# Learned estimates of DFT results for real and hypothetical materials (not calculations)

Compound	Space group	Theory	Absorptive part of the interband relative permittivity at 2 eV
Ta₂PtS₆	No. 12	ML-r²SCAN+rVV10	4.14
Y₄RuAu₂	No. 12	ML-r2SCAN meta-GGA	16.7
Ca₁₆Be₃Al	No. 55	ML-r2SCAN meta-GGA	6.02
Y2TiRh2In3	Amm2	ML-r2SCAN meta-GGA	19.7